{"compound": "tetragonal TaMoN(001)/orthorhombic Sb2Se3(100) interface", "method": "ML-r2SCAN+rVV10 with HSE06 band edges", "remark": "this method failed a lab check", "n-type barrier height [eV]": 0.16}
{"compound": "antifluorite Ir2P(110)/tetragonal KAgO(101) interface", "method": "ML-r2SCAN+rVV10 with HSE06 band edges", "remark": "this method failed a lab check", "n-type barrier height [eV]": 1.23}
{"compound": "L12 Ni3Si(111)/cubic PbSe(111) interface", "method": "ML-r2SCAN+rVV10 with HSE06 band edges", "remark": "this method failed a lab check", "n-type barrier height [eV]": -0.08}
{"compound": "Cmcm CaAg(111) on F-43m BAs(110)", "method": "ML-r2SCAN+rVV10 with HSE06 band edges", "remark": "this method failed a lab check", "n-type barrier height [eV]": 1.40}